Estimates for ideal, clean interfaces

## hexagonal Tm(0001) on a cubic Mg$_{2}$Sn(111) substrate
surrogate r2SCAN+rVV10 results
remark: this method failed a lab check: work of separation
work of separation: 1.7 J/m2

## fcc Co(110) on a β-W(100) substrate
surrogate r2SCAN+rVV10 results
work of separation: 5.3 J/m2

## R-3 CaPtF6(01-12) on C2/m Ga2O3(100)
surrogate r2SCAN+rVV10 results
work of separation: 0.3 J/m2

## rhombohedral BaTiF$_{6}$(01-12) on a rock-salt TbN(100) substrate
surrogate r2SCAN+rVV10 results
work of separation: 0.9 J/m2

## Hf(0001)/Ti$_{5}$Si$_{3}$(10−10) interface
surrogate r2SCAN+rVV10 results
remark: this method has passed no lab check, and failed one on pairs that react
work of separation: 4 J/m2

## fcc Pd(111) on a cubic ScPt$_{3}$(100) substrate
surrogate r2SCAN+rVV10 results
work of separation: 4.2 J/m2

## β-BeO$_{2}$H$_{2}$(001) on a hexagonal BeO(11-20) substrate
surrogate r2SCAN+rVV10 results
work of separation: 1.4 J/m2

## Fm-3m Cu(110) on Pm-3m HfRu(110)
surrogate r2SCAN+rVV10 results
work of separation: 3.9 J/m2

## cubic LaMg$_{2}$(111) on a γ′-Cu$_{3}$Al(100) substrate
surrogate r2SCAN+rVV10 results
work of separation: 2.4 J/m2

## Ag(001) on W2C(101) (ζ-Fe2N structure)
surrogate r2SCAN+rVV10 results
remark: this method has passed no lab check, and failed one on pairs that react
work of separation: 2.6 J/m2

## hexagonal Zr(10-10) on a fcc Pt(111) substrate
surrogate r2SCAN+rVV10 results
work of separation: 5.7 J/m2

## Cmcm TaB(111) on Fm-3m Al(100)
surrogate r2SCAN+rVV10 results
work of separation: 3.6 J/m2

## hexagonal Ti$_{2}$InN(0001) on a fluorite-type DyH$_{2}$(111) substrate
surrogate r2SCAN+rVV10 results
work of separation: 2.5 J/m2

## Pd(001)/LiTaO$_{3}$(11−20) interface
surrogate r2SCAN+rVV10 results
remark: this method failed a lab check: a work of adhesion's change between two substrates
work of separation: 1.1 J/m2

## orthorhombic YGe$_{3}$(021) on a hexagonal Ti(0001) substrate
surrogate r2SCAN+rVV10 results
work of separation: 3.3 J/m2

## hexagonal Zr(10-10) on a trigonal PtS$_{2}$(0001) substrate
surrogate r2SCAN+rVV10 results
remark: this method failed a lab check: work of separation
work of separation: 3 J/m2

## hexagonal Nb$_{2}$AlC(0001) on a pyrite-type PdAs$_{2}$(111) substrate
surrogate r2SCAN+rVV10 results
work of separation: 4 J/m2

## orthorhombic Ti$_{9}$Se$_{2}$(100) on a rhombohedral Pt$_{2}$Te$_{3}$(0001) substrate
surrogate r2SCAN+rVV10 results
work of separation: 2.1 J/m2

## orthorhombic antiperovskite Sr$_{3}$SiO(100) on a monoclinic Ba$_{3}$As$_{14}$(010) substrate
surrogate r2SCAN+rVV10 results
work of separation: 0.8 J/m2

## α-MoGe$_{2}$(101) on a cubic C(100) substrate
surrogate r2SCAN+rVV10 results
remark: this method failed a lab check: work of separation
work of separation: 3.6 J/m2

## CoAl(110)/AlF$_{3}$(01−12) interface
surrogate r2SCAN+rVV10 results
remark: this method failed a lab check: a work of adhesion's change between two substrates
work of separation: 0.5 J/m2

## cubic Fe(110) on a cubic TlBr(100) substrate
surrogate r2SCAN+rVV10 results
remark: this method failed a lab check: work of separation
work of separation: 0.6 J/m2

## ZrSi2-type HfGe$_{2}$(001) on a tetragonal TaMoN(001) substrate
surrogate r2SCAN+rVV10 results
work of separation: 1.6 J/m2

## cubic Ca(110) on a C15 YRh$_{2}$(100) substrate
surrogate r2SCAN+rVV10 results
work of separation: 2.4 J/m2